interface of GaAsSb (81.25% Sb) with Hg0.125Zn0.875S0.4375Te0.5625, coherently strained to (001)-oriented In0.1875Ga0.8125As by ML-HSE06 + spin-orbit coupling (remark: this method failed a lab check) → valence band lineup (GaAs0.1875Sb0.8125 measured from Hg0.125Zn0.875S0.4375Te0.5625) 1.1 eV
rhombohedral AlTiN2 (R-3m), (0001) slab by ML-RPBE → H adsorption energy (RPBE) -0.8 eV
crystalline Zr3Tl on amorphous HfO2 by ML-r²SCAN (remark: a learned potential made the glass; this method failed a lab check) → Φm,eff 3.6 eV
single-layer PtS2 contacted by Y (0001) by ML-r2SCAN+rVV10 → unrelaxed work of separation W_sep 4.6 J/m2
glassy aluminum silicon zirconium boron oxide (Si/(Al+Si+Zr+B) = 0.31, Zr/(Al+Si+Zr+B) = 0.15, B/(Al+Si+Zr+B) = 0.12) by ML-r2SCAN+rVV10 (remark: a learned potential made the glass) → elastic modulus 94 GPa
hexagonal Sr3Ca3Sb2PN (P6322), substitutional Zr on the N site (Zr_N) by ML-r2SCAN+rVV10 with HSE06 band edges (remark: further charges may be stable) → (0/1-) CTL above the VBM 1.1 eV
hexagonal Y2CuGa3 (P6/mmm), (10-11) slab by ML-r²SCAN → vacuum work function 3.4 eV
Sc3Al3In2Pt8O28 (R-3m) by ML-r2SCAN+rVV10 → formation enthalpy -1.8 eV per atom
amorphous Sb12Si11Se77 by ML-r2SCAN+D3 (remark: a learned potential made the glass) → ΔEf -0.1 eV per atom
amorphous Ti76Cu24 oxide by ML-r2SCAN+rVV10 (remark: a learned potential made the glass) → energy of formation -2.9 eV per atom
TiIr/AlP (001) by ML-r²SCAN → energy per unit interface area 0.8 J/m2
orthorhombic Hf2Sc (Pnma), (0 1 0) slab by ML-r²SCAN → surface energy per unit area 1.7 J/m2
monoclinic BaMnNpO5 (C2/c) by ML-r2SCAN+U (remark: without LO-TO splitting) → highest phonon wavenumber at q = 0 (without LO–TO splitting) 710 1/cm
amorphous Hf0.5Mg0.5O1.09N0.27/single-layer MoS2 insulator-semiconductor interface by ML-r2SCAN with hybrid band edges (remark: a learned potential made the glass; this method failed a lab check) → conduction-band offset ΔEc (Hf0.5Mg0.5O1.09N0.27 relative to MoS2) 2.7 eV
monoclinic HfS3 (P21/m), substitutional F on the S site (F_S), under the most favorable growth conditions for the defect by ML-r2SCAN+rVV10 with HSE06 band edges (remark: further charges may be stable) → defect formation energy with EF halfway between the VBM and CBM 1.2 eV
orthorhombic CaSnO3 (Imma), (0 0 1) slab, from the bulk band edges by ML-r2SCAN+U → ionization energy 6.8 eV
tetragonal AgIn3As2S2 (P-4m2) by ML-HSE → formation enthalpy -0.4 eV per atom
orthorhombic Ca2Gd2O5 (Cmcm), (1 3 0) slab by ML-r²SCAN → surface energy per unit area 0.9 J/m2
In (I4/mmm), dilute Rh solute by ML-r²SCAN → impurity solution energy relative to its pure element -0.1 eV
glassy tantalum silicon hafnium oxide (Si/(Ta+Si+Hf) = 0.33, Hf/(Ta+Si+Hf) = 0.16) by ML-r2SCAN+rVV10 (remark: a learned potential made the glass) → energy of formation -3.1 eV per atom
crystalline Ta3Pd on amorphous ZrO2 with 4.5 O/nm² between them by ML-r²SCAN (remark: a learned potential made the glass; this method failed a lab check) → Φm,eff 3.9 eV
orthorhombic RaCuScS3 (Cmcm) by ML-HSEsol → static dielectric constant κ 17
hexagonal TiPtGa (P63/mmc) by ML-r²SCAN (remark: without LO-TO splitting) → highest phonon wavenumber at q = 0 (without LO–TO splitting) 266 1/cm
Nb2RhCu (P3m1) by ML-r²SCAN → formation enthalpy -0.2 eV per atom